Estimates for ideal, clean interfaces

- film of cubic ZrMo$_{2}$ (110) on orthorhombic perovskite NdGaO$_{3}$ (001): estimated r2SCAN+rVV10 (remark: this method failed a lab check: work of separation) work of interfacial separation 2.84 J m⁻²
- I41/amd Sn(101) on P-3m1 CaZn2P2(0001): estimated r2SCAN+rVV10 (remark: this method failed a lab check: work of separation) work of interfacial separation 0.7 J m⁻²
- film of orthorhombic AgCuS (010) on stannite-type Ag$_{2}$ZnSnS$_{4}$ (001): estimated r2SCAN+rVV10 work of interfacial separation 0.4 J m⁻²
- film of rhombohedral NaTlO$_{2}$ (10$\bar{1}$4) on cubic SiC$_{2}$N$_{4}$ (100): estimated r2SCAN+rVV10 work of interfacial separation 0.46 J m⁻²